| crystal | functional | remark | electron barrier [eV] |
|---|---|---|---|
| cubic Laves phase LuIr<sub>2</sub>(110) contact to monoclinic SrAl<sub>4</sub>O<sub>7</sub>(001) | ML-r2SCAN+rVV10 with HSE06 band edges | this method failed a lab check | 1.70 |
| tetragonal ZrSiS(001) contact to cubic KNiF<sub>3</sub>(100) | ML-r2SCAN+rVV10 with HSE06 band edges | this method failed a lab check | 3.27 |
| cubic YMg(110) contact to monoclinic Lu<sub>2</sub>WO<sub>6</sub>(101) | ML-r2SCAN+rVV10 with HSE06 band edges | this method failed a lab check | 0.38 |
| cubic SrPd<sub>2</sub>(110) contact to trigonal Ge<sub>2</sub>Sb<sub>2</sub>Te<sub>5</sub>(0001) | ML-r2SCAN+rVV10 with HSE06 band edges | this method failed a lab check | 0.12 |